Crystal & Symmetry & Method & Absorption of a small sphere in water (400 to 700 nm) [μm²/μm³] \\
\hline
Ag6CoSi & P4/mmm & ML-r²SCAN & 21.8 \\
LaRhAsF & P4/nmm & ML-r²SCAN & 14.3 \\
Dy$_5$Ga$_3$ & I4/mcm & ML-r²SCAN & 21.9 \\
La$_3$Te$_8$Bi & P-3m1 & ML-r²SCAN & 17.7 \\
PrRh6S8 & No. 148 & ML-r²SCAN & 11.4 \\
BaPt$_3$Au$_2$ & P6/mmm & ML-r²SCAN & 16.1 \\
Li$_6$AlSb & P4/mmm & ML-r²SCAN & 17.6 \\
ZrTeSe & C2/m & ML-r2SCAN+rVV10 & 17.5 \\